Surrogate-model predictions

| formula | space group | system | method | migration barrier [eV] |
|---|---|---|---|---|
| Ga₂O₃ | No. 12 | diffusion of the Sr_Ga-Vac_Ga complex, β-phase, charge state -4 | ML-predicted HSE06 | 2.4 |
| Ge | Fd-3m | Cr migration by the interstitial mechanism, diamond-cubic, charge +2 | ML-r2SCAN | 0.59 |